GaP0.3125Sb0.6875/AlAs0.5625Sb0.4375 heterojunction (substrate: InP(001))
functional: ML-HSE06 + spin-orbit coupling
remark: this method failed a lab check
valence band offset ΔE_v (positive if lower in AlAs0.5625Sb0.4375): 0.59 eV

Al0.9375Ga0.0625Sb/In0.75Ga0.25As heterojunction (substrate: InAs0.875P0.125(001))
functional: ML-HSE06 + spin-orbit coupling
remark: this method failed a lab check
valence band offset ΔE_v (positive if lower in In0.75Ga0.25As): 0.23 eV

In0.9375Ga0.0625As0.5625P0.4375/Cd0.5625Mg0.4375S heterojunction (substrate: InP(001))
functional: ML-HSE06 + spin-orbit coupling
remark: this method failed a lab check
valence band offset ΔE_v (positive if lower in Cd0.5625Mg0.4375S): 1.57 eV

In0.5Al0.5P/In0.3125Ga0.6875P heterojunction (substrate: GaAs(110))
functional: ML-HSE06 + spin-orbit coupling
remark: this method failed a lab check
valence band offset ΔE_v (positive if lower in In0.3125Ga0.6875P): -0.31 eV

AlSb/InAs0.375P0.625 heterojunction (substrate: InAs(001))
functional: ML-HSE06 + spin-orbit coupling
remark: this method failed a lab check
valence band offset ΔE_v (positive if lower in InAs0.375P0.625): 0.38 eV

InAs/Al0.375Ga0.625As0.8125Sb0.1875 heterojunction (substrate: GaSb(110))
functional: ML-HSE06 + spin-orbit coupling
remark: this method failed a lab check
valence band offset ΔE_v (positive if lower in Al0.375Ga0.625As0.8125Sb0.1875): -0.22 eV

Ge/Si0.53125Ge0.46875 heterojunction (substrate: Si0.375Ge0.625(001))
functional: ML-HSE06 + spin-orbit coupling
remark: this method failed a lab check
valence band offset ΔE_v (positive if lower in Si0.53125Ge0.46875): 0.50 eV

In0.625Al0.375As/In0.8125Al0.1875As0.25P0.75 heterojunction (substrate: InP(001))
functional: ML-HSE06 + spin-orbit coupling
remark: this method failed a lab check
valence band offset ΔE_v (positive if lower in In0.8125Al0.1875As0.25P0.75): 0.24 eV

Si0.90625Ge0.09375/Si0.6875Ge0.3125 on Si0.875Ge0.125(001)
functional: ML-HSE06 + spin-orbit coupling
remark: this method failed a lab check
valence band offset ΔE_v (positive if lower in Si0.6875Ge0.3125): -0.21 eV

In0.625Al0.375P/In0.5Ga0.5As0.25P0.75 heterojunction (substrate: GaAs(001))
functional: ML-HSE06 + spin-orbit coupling
remark: this method failed a lab check
valence band offset ΔE_v (positive if lower in In0.5Ga0.5As0.25P0.75): -0.33 eV

Si0.1875Ge0.75Sn0.0625/Si heterojunction (substrate: Ge(001))
functional: ML-HSE06 + spin-orbit coupling
remark: this method failed a lab check
valence band offset ΔE_v (positive if lower in Si): 0.47 eV

AlSb/Hg0.375Mg0.625Se0.8125Te0.1875 on InAs(001)
functional: ML-HSE06 + spin-orbit coupling
remark: this method failed a lab check
valence band offset ΔE_v (positive if lower in Hg0.375Mg0.625Se0.8125Te0.1875): 1.07 eV

CdS/In0.625Al0.375P0.6875Sb0.3125 on InP(001)
functional: ML-HSE06 + spin-orbit coupling
remark: this method failed a lab check
valence band offset ΔE_v (positive if lower in In0.625Al0.375P0.6875Sb0.3125): -1.45 eV

InAs/In0.6875Ga0.3125As heterojunction (substrate: AlAs0.5Sb0.5(001))
functional: ML-HSE06 + spin-orbit coupling
remark: this method failed a lab check
valence band offset ΔE_v (positive if lower in In0.6875Ga0.3125As): 0.10 eV

In0.8125Al0.1875P0.875Sb0.125/GaP0.1875Sb0.8125 on InP(110)
functional: ML-HSE06 + spin-orbit coupling
remark: this method failed a lab check
valence band offset ΔE_v (positive if lower in GaP0.1875Sb0.8125): -0.86 eV

Al0.0625Ga0.9375N/In0.125Al0.875N heterojunction (substrate: In0.125Al0.875N(0001))
functional: ML-HSE06 + spin-orbit coupling
remark: this method failed a lab check
valence band offset ΔE_v (positive if lower in In0.125Al0.875N): 0.41 eV